Calculated results with some random noise added

Formula & Space group & System & Functional & Pair binding energy (Si_Ga(+1) + O_i(0) → Si_Ga–O_i(+1)) [eV] \\
\hline
β-Ga2O3 & C2/m & one O atom in an interstitial position paired with the Si-on-Ga substitution at nearest-neighbour distance & approximate HSE06 & 0.01 \\